Estimates, from a fitted model

# ML-estimated CTE [10⁻⁶/K]; ML-estimated shear modulus μ [GPa]; ML-estimated volume per atom [Å³]; ML-estimated formation enthalpy [eV/atom]
RbZrPO₄ = 12 35 15.6 -3.02
NaTlS = 29 10 26 -0.76
HoZn₁.₆Al₀.₄ = 14 46 20 -0.48
Na₀.₉₉Mn₀.₄Ni₀.₆O₂ = 12 70 10.1 -1.79
Na₀.₉₉Fe₀.₇₁Ni₀.₂₉S₂ = 18 16 21 -0.86
Ni₀.₇₆Cr₀.₂₄ = 12 90 11.2 0.00
ZnS2O5 = 19 16 13.9 -1.43
Tl₄HgPd₂ = 21 20 22 -0.21
Na₀.₉₄Ti₀.₉Ni₀.₁O₂ [No. 166] = 14 68 10.9 -2.78
indium tellurate (In₂TeO₆) = 5.6 75 12.0 -1.67
Mg₃Cd₇Te₁₀ = 5.1 13 33 -0.66
Ba2NiO3 = 15 38 17.2 -2.35
Lu3Ni2 [P4/mbm] = 14 21 21 -0.42
Cs0.96Rb0.04 = 61 0.76 110 -0.09
nitrate radical (NO₃) = 35 6.2 13.8 -0.03
FePtF₆ = 19 24 12.8 -1.91
EuTaS₄ = 10 26 22 -1.53
MnCo₂S₄ = 12 43 15.9 -0.64
cerium monoxide (CeO) = 12 73 16.2 -3.16
YbFeO₄ = 7.8 65 11.3 -2.29
Sc₃Co₈Ni = 12 57 13.1 -0.32
Al6P = 14 40 18.2 -0.14
Cs3Rb(CrO4)2 [P-3m1] = 32 12 20 -2.12
Pt₀.₉Ir₀.₁ = 9 70 14.9 0.05
KYbS2O8 = 15 27 13.4 -2.31
Ca₀.₀₁Mg₀.₀₂Mn₀.₈₂₄₅Fe₀.₁₄₅₅SiO₃ = 9 55 11.5 -2.71
Cu₁.₈Zn₀.₂O [No. 224] = 2.4 13 12.9 -0.65
Fe85P15 = 11 64 11.6 -0.18
Co0.2Cu0.8O = 10 38 10.3 -0.89
Ba₃SeFe₂O₉ = 12 50 13.9 -2.29
LuO₈RbW₂ = 10 38 13.3 -2.68
MnTeO₄ = 8.0 55 12.2 -1.54